Machine-learning estimates, not calculations

surrogate HSE06 run on monoclinic HfO2, Ta occupying one Hf site immediately neighbouring the Cr_i defect finished: energy lowering upon pairing, Ta_Hf(0) + Cr_i(-1) → Ta_Hf–Cr_i(-1) = 0.61 eV